| Compound | Theory | Remark | Density [g cm⁻³] |
|---|---|---|---|
| amorphous silicon aluminum sodium oxide (Si₀.₅₈Al₀.₄Na₀.₀₂O₁.₇₇) | ML-r2SCAN+rVV10 | a learned potential made the glass | 2.45 |
| amorphous Si-Se-As (23 at.% Se and 10 at.% As, balance Si) | ML-r2SCAN+rVV10 | a learned potential made the glass | 3.28 |
| Ta-B-Cr glass (19 at.% B and 17 at.% Cr, balance Ta) | ML-r2SCAN | a learned potential made the glass | 14.20 |
| amorphous Si₃₁.₈Zr₃.₁O₅₅.₃N₉.₈ | ML-r2SCAN+rVV10 | a learned potential made the glass | 2.60 |